Properties predicted by machine learning for materials that may not exist (not simulated directly)

[ML-r2SCAN+rVV10] Sr3Te8Pd3Au6 (space group Amm2): enthalpy of formation = -0.6 eV per atom
[ML-r2SCAN+rVV10] NaIn5BiAsSe11 (space group P1): enthalpy of formation = -0.6 eV per atom
[ML-r2SCAN meta-GGA] Ba5Zn2La (space group Immm): enthalpy of formation = -0.1 eV per atom
[ML-r2SCAN meta-GGA] Ag2Cu3Ga3Sc6Y (space group P-4m2): enthalpy of formation = -0.4 eV per atom
[ML-r2SCAN meta-GGA] Zr2Pd3Ge4 (space group C2/m): enthalpy of formation = -0.6 eV per atom
[ML-r2SCAN+rVV10] Hg2Be3Ra2H6Se2S6 (space group P-1): enthalpy of formation = -0.8 eV per atom
[ML-r2SCAN+rVV10] MnNb3Y8 (space group P-3m1): enthalpy of formation = 0.1 eV per atom
[ML-r2SCAN meta-GGA] Ga5ZrCa11Sr2 (space group P-6m2): enthalpy of formation = -0.3 eV per atom